Estimated by a model fitted to DFT

| crystal | space group | system | functional | migration barrier [eV] |
|---|---|---|---|---|
| zircon-type HfSiO4 | - | interstitial Mn diffusion, q = +2 | ML-predicted r2SCAN meta-GGA | 0.41 |
| BeO | P63mc | Br migration by the interstitial mechanism, wurtzite, charge -1 | surrogate HSE06 hybrid DFT | 1.89 |
| zinc blende ZnSe | - | interstitial Ta diffusion, q = +2 | estimated r2SCAN meta-GGA | 1.38 |
| zinc blende InP | - | migration of the Mn_In–V_In pair, q = +1 | surrogate r2SCAN meta-GGA | 2.03 |
| GeO2 | P42/mnm | C migration by the interstitial mechanism, rutile, charge +4 | estimated r2SCAN meta-GGA | 1.28 |
| zinc blende ZnTe | - | interstitial C diffusion, q = +2 | ML-r2SCAN meta-GGA | 0.75 |
| zinc blende CdTe | - | interstitial S diffusion, q = 0 | ML-estimated r2SCAN meta-GGA | 0.56 |
| bulk 2H-WSe2 | - | interstitial Be diffusion, q = +2 | estimated r2SCAN meta-GGA | 0.79 |
| rutile TiO2 | - | migration of the F_O–V_O pair, q = +3 | ML-estimated r2SCAN meta-GGA | 0.97 |
| 4H-SiC | - | migration of the In_C–V_C pair, q = 0 | ML-r2SCAN meta-GGA | 5.66 |
| Au | Fm-3m | Re migration by the vacancy mechanism, fcc, on Au's site, paired with a vacancy of Au | estimated r2SCAN meta-GGA | 1.37 |
| hexagonal La2O3 | - | interstitial Ni diffusion, q = +1 | ML-estimated r2SCAN meta-GGA | 0.68 |
| monoclinic ZrO2 | - | migration of the Cd_Zr–V_Zr pair, q = -6 | ML-r2SCAN meta-GGA | 2.16 |
| GaP | F-43m | Be migration by the interstitial mechanism, zinc-blende, charge +2 | ML-predicted r2SCAN meta-GGA | 0.82 |
| θ-Al2O3 | - | migration of the Cd_Al–V_Al pair, q = -3 | surrogate r2SCAN meta-GGA | 2.48 |
| bixbyite Y2O3 | - | interstitial Pt diffusion, q = +4 | ML-estimated HSE06 hybrid DFT | 2.02 |
| diamond-cubic Ge | - | migration of the Se_Ge–V_Ge pair, q = +1 | ML-predicted r2SCAN meta-GGA | 1.49 |
| zinc blende BN | - | interstitial Ru diffusion, q = 0 | surrogate r2SCAN meta-GGA | 1.96 |